Learned estimates of DFT results for known or invented materials

Within ML-r2SCAN, amorphous As64Y36 oxynitride with 6% N (remark: a learned potential made the glass) is found to have an energy of formation (E_form) of -2.47 eV/atom.